Cd3Cr9TeS15 [Pm, monoclinic] by ML-r²SCAN → estimated band gap 0.43 eV
Co4InP [P2/m] by ML-r²SCAN → estimated band gap 0.00 eV
KCoBi2RhSe3S3 [C2, monoclinic] by ML-r²SCAN → estimated band gap 0.78 eV
Hg2NbPO6 [P1] by ML-optB88-vdW → estimated band gap 1.79 eV
TiRuS4 [P-421m, tetragonal] by ML-r²SCAN → estimated band gap 0.04 eV
Ag10Zn4FeGe5S20 [C2, monoclinic] by ML-r²SCAN → estimated band gap 0.68 eV
Ta4Ir7Ge6 [Im-3m, cubic] by ML-r2SCAN+rVV10 → estimated band gap 0.00 eV
Ba5LaPt4 [C2/m, monoclinic] by ML-r²SCAN → estimated band gap 0.00 eV